Surrogate-model predictions for known or invented materials (not first-principles results)

Calculations on tetragonal CdAl2SiSb4 (I-4, #82) with ML-r2SCAN+rVV10 yield a shear modulus of 29.0 GPa.
Calculations on GaGeH3NiO3 (Fmm2) with ML-r2SCAN+D4 yield a shear modulus of 23.7 GPa.
With ML-r2SCAN+rVV10, we obtain for Ra4BaS5 (P622) a shear modulus of 22.5 GPa.
Calculations on monoclinic Ag13Zr9 (C2/m, #12) with ML-r2SCAN yield a shear modulus of 40.2 GPa.
With ML-r2SCAN, we obtain for cubic Sm5Ag8In3 (Pm-3m, #221) a shear modulus of 23.0 GPa.
With ML-r2SCAN, we obtain for CsKMg3O4 (C2/c) a shear modulus of 34.7 GPa.
With ML-r2SCAN, we obtain for orthorhombic Zr3TaMo2Al2N4 (Amm2, #38) a shear modulus of 134 GPa.
Calculations on monoclinic Sc3SeS3 (Cm, #8) with ML-r2SCAN yield a shear modulus of 47.5 GPa.
With ML-r2SCAN, we obtain for orthorhombic RbNb13O33 (Pmmm, #47) a shear modulus of 30.4 GPa.
With ML-r2SCAN, we obtain for monoclinic Al2Ta3Ru (Cm, #8) a shear modulus of 91 GPa.
With ML-r2SCAN, we obtain for tetragonal Tl3Cr2Br6 (I4/mmm, #139) a shear modulus of 10.1 GPa.
Calculations on Mg5Ga (Cmmm) with ML-r2SCAN yield a shear modulus of 22.3 GPa.